A fitted model's guesses (not simulated directly).

We ran ML-r2SCAN on PaCd3Pb3O9 (space group C2/m, #12) and found that its ΔHf is -1.75 eV/atom. We ran ML-r2SCAN+rVV10 on C11H18O3 (space group P21, #4) and found that its ΔHf is -0.27 eV/atom.